Surrogate-model predictions

ML-r2SCAN+rVV10 run on Fm-3m Ir(110) on Pm-3m Ti3InN(100) finished: work of separation W_sep = 5.29 J/m2
ML-r2SCAN+rVV10 run on orthorhombic MgGeN₂(010)/cubic HfO₂(110) interface finished: work of separation W_sep = 1.65 J/m2
ML-r2SCAN+rVV10 run on Cmcm HfGe2(010) on I4/mcm Zr2Si(101) finished: work of separation W_sep = 3.06 J/m2
ML-r2SCAN+rVV10 run on CsCl-type NdCd(110)/hexagonal SrPd₅(0001) interface finished: work of separation W_sep = 3.63 J/m2
ML-r2SCAN+rVV10 run on CuPd(110) on Mg-ended MgB2(0001) (aluminium diboride structure) (remark: this method has passed no lab check, and failed one on pairs that react) finished: work of separation W_sep = 3.48 J/m2
ML-r2SCAN+rVV10 run on hexagonal SrAg₅(112̄1)/C15 PrMg₂(111) interface finished: work of separation W_sep = 1.79 J/m2
ML-r2SCAN+rVV10 run on rhombohedral BaSnF₆(011̄2)/rhombohedral LaSb₅O₁₂(101̄4) interface finished: work of separation W_sep = 0.74 J/m2
ML-r2SCAN+rVV10 run on cubic Ag₂O(110)/monoclinic As₂S₃(010) interface finished: work of separation W_sep = 0.92 J/m2